Estimates for ideal, clean interfaces

P63/mmc AuSn(0001) on P-3m1 PtS2(0001)
functional: ML-predicted r2SCAN+rVV10
remark: this method failed a lab check: work of separation
work of separation W_sep: 0.59 J/m^2

Sr (0001) covered by Dy (0001)
functional: ML-predicted r2SCAN+rVV10
work of separation W_sep: 1.32 J/m^2

MgAu (110) covered by RuB2 (100)
functional: ML-predicted r2SCAN+rVV10
work of separation W_sep: 2.56 J/m^2

LaRhO3 (001) covered by ZrTe3 (001)
functional: ML-predicted r2SCAN+rVV10
remark: this method failed a lab check: work of separation
work of separation W_sep: 0.78 J/m^2

TbNiSb (100) covered by MgO (100)
functional: ML-predicted r2SCAN+rVV10
work of separation W_sep: 0.8 J/m^2

Mg2Ge (110) covered by TiGe2 (010)
functional: ML-predicted r2SCAN+rVV10
remark: this method failed a lab check: work of separation
work of separation W_sep: 1.4 J/m^2

Ti2O (01-11) covered by V3B2 (110)
functional: ML-predicted r2SCAN+rVV10
work of separation W_sep: 4.6 J/m^2

Ba3W2O9 (01-12) covered by LaMg3 (110)
functional: ML-predicted r2SCAN+rVV10
remark: this method failed a lab check: work of separation
work of separation W_sep: 0.97 J/m^2

Cu2HgSiSe4 (010) covered by Ta (100)
functional: ML-predicted r2SCAN+rVV10
remark: this method failed a lab check: work of separation
work of separation W_sep: 2.85 J/m^2

tetragonal MoO2 (100) covered by TiAl (110)
functional: ML-predicted r2SCAN+rVV10
work of separation W_sep: 2.79 J/m^2

RuAl (110)/CdF2 (110) (fluorite type) interface
functional: ML-predicted r2SCAN+rVV10
remark: this method failed a lab check: a work of adhesion's change between two substrates
work of separation W_sep: 1.57 J/m^2

YGe (001) covered by YSi (010)
functional: ML-predicted r2SCAN+rVV10
work of separation W_sep: 1.76 J/m^2